Machine-learning estimates, not calculations

We ran estimated r2SCAN+rVV10 on the LiGa(111)/Sr3GaN3(0001) interface (remark: this method failed a lab check: work of separation) and found that its ideal work of separation (W_sep) is 1.48 J/m2.
We ran estimated r2SCAN+rVV10 on the SrZn2As2(10-11)/cubic CsPbBr3(100) interface and found that its ideal work of separation (W_sep) is 0.57 J/m2.